# Machine-learning estimates for possibly hypothetical materials

We ran ML-r2SCAN+U+rVV10 on Cl6 Cs2 Mn1 (space group Fm-3m, #225) and found that its maximum local spin magnetic moment μ_spin within a sphere is 3.13 Bohr magnetons.

We ran ML-r2SCAN+U on Cu1 Fe1 O6 Sb1 (space group C2/c, #15) and found that its maximum local spin magnetic moment μ_spin within a sphere is 2.99 Bohr magnetons.

We ran ML-r2SCAN+rVV10 on C12H40Sb2Mn3N8S8 (space group P-1, #2) and found that its maximum local spin magnetic moment μ_spin within a sphere is 4.16 Bohr magnetons.

We ran ML-r²SCAN on Fe1 Li1 (space group Cm, #8) and found that its maximum local spin magnetic moment μ_spin within a sphere is 2.80 Bohr magnetons.

We ran ML-r2SCAN+U on Sr3Fe2Si3O12 (space group Ia-3d) and found that its maximum local spin magnetic moment μ_spin within a sphere is 4.10 Bohr magnetons.

When F6 Hg2 Mn2 Se1 (space group P21/c, #14) is calculated with ML-r2SCAN+U, the maximum local spin magnetic moment μ_spin within a sphere is 4.25 Bohr magnetons.

We ran ML-r²SCAN on Ir3 La2 Po1 Si5 Zr2 (space group I4/mmm, #139) and found that its maximum local spin magnetic moment μ_spin within a sphere is 0.20 Bohr magnetons.

When C1 Cr1 Ga1 Ru1 (space group P-3m1, #164) is calculated with ML-r²SCAN, the maximum local spin magnetic moment μ_spin within a sphere is 1.83 Bohr magnetons.

When Cr1 Pb3 Y5 (space group P-62m, #189) is calculated with ML-r²SCAN, the maximum local spin magnetic moment μ_spin within a sphere is 3.80 Bohr magnetons.

We ran ML-r²SCAN on Co1 Mn1 Sc1 Zr1 (space group F-43m, #216) and found that its maximum local spin magnetic moment μ_spin within a sphere is 3.45 Bohr magnetons.

When Fe1 I3 K1 (space group C2/c, #15) is calculated with ML-r2SCAN+U+rVV10, the maximum local spin magnetic moment μ_spin within a sphere is 3.69 Bohr magnetons.

We ran ML-r2SCAN+rVV10 on Cs2Y3NpCuTe8 (space group P-4m2) and found that its maximum local spin magnetic moment μ_spin within a sphere is 3.50 Bohr magnetons.